Learned estimates of DFT results for possibly hypothetical materials (not simulated directly):

Calculations on the hexagonal technetium (10-11)/orthorhombic scandium aluminate (100) contact with ML-r2SCAN+rVV10 with HSE06 band edges (remark: this method failed a lab check) yield an n-type SBH of 2.32 eV.

Calculations on the fcc gold (100)/cubic gallium nitride (100) contact, lattice match 2 with ML-r2SCAN+rVV10 with HSE06 band edges (remark: this method failed a lab check) yield an n-type SBH of 1.04 eV.

With ML-r2SCAN+rVV10 with HSE06 band edges, we obtain for the trigonal platinum diselenide (0001)/titanium dioxide (110) (P4_2/mnm) contact (remark: this method failed a lab check) an n-type SBH of 0.61 eV.

With ML-r2SCAN+rVV10 with HSE06 band edges, we obtain for the tetragonal pentatungsten trisilicide (101)/orthorhombic Si2CN4 (100) contact (remark: this method failed a lab check) an n-type SBH of 3.21 eV.

With ML-r2SCAN+rVV10 with HSE06 band edges, we obtain for the cubic Sr3SnO (100)/orthorhombic magnesium silicon nitride (010) contact (remark: this method failed a lab check) an n-type SBH of 2.52 eV.

With ML-r2SCAN+rVV10 with HSE06 band edges, we obtain for the fluorite-type PtIn2 (111)/cubic germanium (100) contact (remark: this method failed a lab check) an n-type SBH of 0.77 eV.

With ML-r2SCAN+rVV10 with HSE06 band edges, we obtain for the fcc aluminum (100)/tetragonal thallium indium ditelluride (211) contact, lattice match 4 (remark: this method failed a lab check) an n-type SBH of 0.23 eV.

With ML-r2SCAN+rVV10 with HSE06 band edges, we obtain for the tetragonal VNi3 (001)/rhombohedral barium titanate (11-20) contact (remark: this method failed a lab check) an n-type SBH of 0.21 eV.

With ML-r2SCAN+rVV10 with HSE06 band edges, we obtain for the trigonal Sb2Te (0001)/cubic zinc ferrite (100) contact (remark: this method failed a lab check) an n-type SBH of 0.79 eV.

With ML-r2SCAN+rVV10 with HSE06 band edges, we obtain for the bcc tungsten (100)/cubic strontium oxide (100) contact (remark: this method failed a lab check) an n-type SBH of 0.51 eV.

Calculations on the tetragonal titanium trialuminide (101)/trigonal magnesium iodide (0001) contact with ML-r2SCAN+rVV10 with HSE06 band edges (remark: this method failed a lab check) yield an n-type SBH of 1.06 eV.

Calculations on the hexagonal molybdenum monocarbide (10-10)/tetragonal AlInP2 (001) [zincblende (100)] contact with ML-r2SCAN+rVV10 with HSE06 band edges (remark: this method failed a lab check) yield an n-type SBH of 1.11 eV.

Calculations on P63/mcm Nb5N6(0001) on Pn-3m SiC2N4(111) with ML-r2SCAN+rVV10 with HSE06 band edges (remark: this method failed a lab check) yield an n-type SBH of 2.42 eV.

With ML-r2SCAN+rVV10 with HSE06 band edges, we obtain for the B2 TiTc (110)/tetragonal CZTSe (100) contact (remark: this method failed a lab check) an n-type SBH of 0.14 eV.

Calculations on the hexagonal LaZn5 (0001)/orthorhombic zinc germanium nitride (010) contact with ML-r2SCAN+rVV10 with HSE06 band edges (remark: this method failed a lab check) yield an n-type SBH of 1.22 eV.

With ML-r2SCAN+rVV10 with HSE06 band edges, we obtain for the rock-salt holmium arsenide (100)/triclinic Nb2Se9 (001) contact (remark: this method failed a lab check; 4f levels left out) an n-type SBH of 0.56 eV.